A fitted model's guesses for materials that may not exist (not calculations):

With ML-r2SCAN+rVV10, we obtain for tantalum nitride (110)/1L-SnS2 a rigid work of separation of 6.62 J/m2.